Estimates, from a fitted model

For each compound: ML-estimated bulk modulus B [GPa]; ML-estimated linear thermal expansion coefficient [10⁻⁶ K⁻¹]; ML-estimated heat of formation [eV atom⁻¹]; ML-estimated average atomic volume [Å³ per atom]
Ni<sub>4</sub>LaP<sub>12</sub>, 130 9.5 -0.53 15.0
Mg<sub>2.99</sub>Y<sub>0.01</sub>Sb<sub>1.63</sub>Bi<sub>0.37</sub>, 42 21.3 -0.47 26
S<sub>0.25</sub>Se<sub>0.75</sub>, 14 30.4 -0.01 27
Pnma LaSbS<sub>3</sub>, 48 14.5 -1.39 25
ZrSi<sub>3</sub>, 130 10.1 -0.56 16.3
magnesium dioxide, 150 10.4 -2.08 9.5
Ni<sub>4</sub>EuCsAs<sub>4</sub>, 46 20.5 -0.60 20
RhFeGe, 170 12.9 -0.36 13.5
CCaO5Se, 46 18.3 -1.86 13.4
Ni6P, 210 13.0 -0.26 10.8
Rb<sub>2</sub>ZnC<sub>2</sub>O<sub>6</sub>, 40 24.1 -1.87 14.2
Nb<sub>3.86</sub>Ge<sub>0.14</sub>, 180 7.9 -0.07 17.9
CaP<sub>8</sub>S<sub>21</sub>, 14 19.5 -0.42 25
VPbS<sub>0.6</sub>Se<sub>0.4</sub>O<sub>5</sub>F, 52 15.1 -1.89 13.5
Fm-3m AgSbP2, 57 10.4 -0.01 22
LiCaMg2F7, 79 15.7 -3.85 11.4
NdCaO<sub>3</sub>, 110 11.5 -3.32 14.8
orthorhombic NaSc0.995Cr0.005SiO4 (No. 62), 110 9.6 -3.28 11.7
FeCoReOs, 310 7.8 0.00 12.7
Zn<sub>3</sub>SrSiO<sub>6</sub>, 100 8.1 -2.49 12.5
DyAsS, 100 12.6 -1.71 20
NdGdN, 78 10.1 -1.17 22
Al<sub>2</sub>Nb<sub>2</sub>C, 180 7.9 -0.54 14.4
MgYO<sub>3</sub>, 150 10.1 -3.32 11.5